# Learned estimates of DFT results for materials that may not exist (not calculations)

Crystal  Space group  System  Method  Remark  Result
Mg(0001)/ZrO2-terminated BaZrO₃(001) interface  -  -  ML-r2SCAN+rVV10 with HSE06 band edges  -  electron barrier 0.62 eV
KVO₂(HNO₄)  No. 61  -  ML-r²SCAN  -  hole mass 18.8 m_e
InAs₁₋ₓPₓ (x = 0.125)–ZnTe heterointerface, strained to InAs₀.₂₅P₀.₇₅ (001)  -  -  ML-HSE06 with spin–orbit coupling  this method failed a lab check  electron barrier from the first layer into the second 1.51 eV
Ba₂ThCu₂S₅  No. 38  T/K = 300  ML-r²SCAN  -  isotopically pure lattice thermal conductivity 1.78 W/(m K)
a-Al₀.₄₈Si₀.₂₂K₀.₁₅La₀.₁₅O₁.₄₆  -  -  ML-r2SCAN+rVV10  a learned potential made the glass  density 3.31 g/cm³
ScPa₃Mn₄Ga₄O₄  No. 157  -  ML-r²SCAN  -  plasma frequency 1.56 eV
Cr₄OF₁₁  No. 1  -  ML-HSE  -  predicted band gap 2.70 eV
Y2LaAl3  P4/mmm  -  ML-r²SCAN  -  plasma frequency 3.27 eV